Machine-learning estimates, not calculations

## LaCuOS (101) covered by ZrGe₂ (010)
surrogate r²SCAN+rVV10 results
remark: this method failed a lab check: work of separation
work of separation: 1.8 J m-2

## FeAs₂ (001) covered by Ru₂Si (001)
surrogate r²SCAN+rVV10 results
remark: this method failed a lab check: work of separation
work of separation: 3.2 J m-2

## CaTiO₃ (010) covered by ScPd₃ (110)
surrogate r²SCAN+rVV10 results
remark: this method failed a lab check: work of separation
work of separation: 1.8 J m-2

## CuTe (001) covered by Ir₄Si₅ (001)
surrogate r²SCAN+rVV10 results
work of separation: 0.8 J m-2